Estimated by a model fitted to DFT

With ML-r2SCAN+rVV10, we obtain for cubic MgSe₂(100) on tetragonal CdSnAs₂(101) a work of separation of 0.43 J/m².
Calculations on hexagonal ZrB₂(0001) on rutile-type IrO₂(101) with ML-r2SCAN+rVV10 yield a work of separation of 6.14 J/m².
With ML-r2SCAN+rVV10, we obtain for cubic Co₂MnSi(211) on anti-ThCr2Si2-type La₂BiO₂(103) a work of separation of 1.84 J/m².
Calculations on orthorhombic Ba₂ZnAs₂(010) on chalcopyrite AgGaTe₂(101) with ML-r2SCAN+rVV10 yield a work of separation of 0.74 J/m².
Calculations on the O-terminated PtCoO₂(0001)–Cd(0001) interface with ML-r2SCAN+rVV10 (remark: this method has passed no lab check, and failed one on pairs that react) yield a work of separation of 2.37 J/m².
With ML-r2SCAN+rVV10, we obtain for tetragonal NbRu(101) on CuAu-type NbIr(101) a work of separation of 4.76 J/m².
Calculations on fluorite-type PtIn₂(111) on rhombohedral RbLaO₂(101̄4) with ML-r2SCAN+rVV10 (remark: this method failed a lab check: work of separation) yield a work of separation of 0.76 J/m².
Calculations on orthorhombic NiSi(111) on hexagonal Tm(0001) with ML-r2SCAN+rVV10 yield a work of separation of 3.95 J/m².
Calculations on orthorhombic Nb₃B₄(001) on orthorhombic CaTiO₃(100) with ML-r2SCAN+rVV10 (remark: this method failed a lab check: work of separation) yield a work of separation of 2.55 J/m².
With ML-r2SCAN+rVV10, we obtain for Ta(110) on NiSi(111) (MnP structure) (remark: this method has passed no lab check, and failed one on pairs that react) a work of separation of 4.45 J/m².
Calculations on Pm-3m YPd3(111) on Fm-3m YH2(111) with ML-r2SCAN+rVV10 yield a work of separation of 2.12 J/m².
Calculations on L21 Co₂FeSi(111) on orthorhombic Pt₂Ge₃(100) with ML-r2SCAN+rVV10 yield a work of separation of 3.87 J/m².
Calculations on orthorhombic Zn₂SnO₄(001) [spinel (100)] on cubic perovskite RbCaF₃(100) with ML-r2SCAN+rVV10 yield a work of separation of 1.27 J/m².
Calculations on bct In(110) on hexagonal Sc₅Si₃(0001) with ML-r2SCAN+rVV10 yield a work of separation of 2.16 J/m².
With ML-r2SCAN+rVV10, we obtain for trigonal Ta₂C(0001) on tetragonal VNi₃(101) a work of separation of 5.55 J/m².
With ML-r2SCAN+rVV10, we obtain for cubic YZn(110) on trigonal CaCd₂As₂(101̄1) (remark: this method failed a lab check: work of separation) a work of separation of 1.65 J/m².